Sb<sub>3</sub>Pb deposited on hafnium oxide was studied in ML-r²SCAN (remark: a learned potential made the glass), where its unrelaxed work of separation equals 0.26 J/m².

Sb<sub>3</sub>Sc deposited on alumina was studied in ML-r²SCAN (remark: a learned potential made the glass), where its unrelaxed work of separation equals 1.22 J/m².

Al3Ca on amorphous ZrO2 with 2 O/nm² between them was studied in ML-r²SCAN (remark: a learned potential made the glass), where its unrelaxed work of separation equals 2.59 J/m².

Within ML-r²SCAN, Al<sub>3</sub>Co deposited on zirconia (remark: a learned potential made the glass) is found to have a unrelaxed work of separation of 1.88 J/m².

crystalline Zn3Ag on amorphous ZrO2 was studied in ML-r²SCAN (remark: a learned potential made the glass), where its unrelaxed work of separation equals 0.68 J/m².

Within ML-r²SCAN, Os<sub>3</sub>Sb deposited on silica (remark: a learned potential made the glass) is found to have a unrelaxed work of separation of 0.08 J/m².

NiTa deposited on hafnium oxide was studied in ML-r²SCAN (remark: a learned potential made the glass), where its unrelaxed work of separation equals 3.00 J/m².

Within ML-r²SCAN, largely disordered Ni3Hf on amorphous SiO2 (remark: a learned potential made the glass) is found to have a unrelaxed work of separation of 2.45 J/m².

Pb<sub>3</sub>Mg deposited on alumina was studied in ML-r²SCAN (remark: a learned potential made the glass), where its unrelaxed work of separation equals 0.86 J/m².

Within ML-r²SCAN, Ta<sub>3</sub>Ir deposited on alumina (remark: a learned potential made the glass) is found to have a unrelaxed work of separation of 2.98 J/m².

crystalline titanium carbide deposited on hafnium silicate was studied in ML-r²SCAN (remark: a learned potential made the glass), where its unrelaxed work of separation equals 1.02 J/m².

crystalline Zr<sub>3</sub>WN<sub>4</sub> deposited on zirconia, with 2 O/nm² at the interface was studied in ML-r²SCAN (remark: a learned potential made the glass), where its unrelaxed work of separation equals 4.67 J/m².

NiRh deposited on alumina, with 7 O/nm² at the interface was studied in ML-r²SCAN (remark: a learned potential made the glass), where its unrelaxed work of separation equals 1.75 J/m².

Cr<sub>3</sub>Ir deposited on zirconia was studied in ML-r²SCAN (remark: a learned potential made the glass), where its unrelaxed work of separation equals 3.12 J/m².

Within ML-r²SCAN, largely disordered Ta<sub>3</sub>Sr deposited on hafnium silicate (remark: a learned potential made the glass) is found to have a unrelaxed work of separation of 3.04 J/m².

Within ML-r²SCAN, crystalline WAlN<sub>2</sub> deposited on hafnium silicate (remark: a learned potential made the glass) is found to have a unrelaxed work of separation of 1.87 J/m².

CoGa deposited on alumina was studied in ML-r²SCAN (remark: a learned potential made the glass), where its unrelaxed work of separation equals 0.75 J/m².

Within ML-r²SCAN, Au<sub>3</sub>Zr deposited on silica (remark: a learned potential made the glass) is found to have a unrelaxed work of separation of 0.48 J/m².

PdZn on amorphous HfO2 was studied in ML-r²SCAN (remark: a learned potential made the glass), where its unrelaxed work of separation equals 1.10 J/m².

Within ML-r²SCAN, Ba<sub>3</sub>Ni deposited on hafnium oxide (remark: a learned potential made the glass) is found to have a unrelaxed work of separation of 2.34 J/m².

FeBi deposited on hafnium oxide was studied in ML-r²SCAN (remark: a learned potential made the glass), where its unrelaxed work of separation equals 0.14 J/m².

crystalline Mo<sub>3</sub>WC<sub>4</sub> deposited on alumina was studied in ML-r²SCAN (remark: a learned potential made the glass), where its unrelaxed work of separation equals 0.88 J/m².

Within ML-r²SCAN, crystalline RuW deposited on zirconia (remark: a learned potential made the glass) is found to have a unrelaxed work of separation of 2.91 J/m².

RuPb deposited on zirconia was studied in ML-r²SCAN (remark: a learned potential made the glass), where its unrelaxed work of separation equals 0.16 J/m².

crystalline Ni<sub>3</sub>Pd deposited on silica was studied in ML-r²SCAN (remark: a learned potential made the glass), where its unrelaxed work of separation equals 0.58 J/m².

Within ML-r²SCAN, crystalline Mo3AlN4 on amorphous ZrO2 (remark: a learned potential made the glass) is found to have a unrelaxed work of separation of 2.53 J/m².

Within ML-r²SCAN, crystalline Pd3Zr on amorphous HfSiO4 (remark: a learned potential made the glass) is found to have a unrelaxed work of separation of 1.96 J/m².

Within ML-r²SCAN, largely disordered IrPb on amorphous SiO2 (remark: a learned potential made the glass) is found to have a unrelaxed work of separation of 0.19 J/m².

Within ML-r²SCAN, AuLa deposited on hafnium silicate (remark: a learned potential made the glass) is found to have a unrelaxed work of separation of 2.05 J/m².

Within ML-r²SCAN, crystalline TaSiN<sub>2</sub> deposited on hafnium oxide (remark: a learned potential made the glass) is found to have a unrelaxed work of separation of 2.02 J/m².

Within ML-r²SCAN, InSr on amorphous SiO2 (remark: a learned potential made the glass) is found to have a unrelaxed work of separation of 1.90 J/m².

Within ML-r²SCAN, RuMn deposited on alumina (remark: a learned potential made the glass) is found to have a unrelaxed work of separation of 1.66 J/m².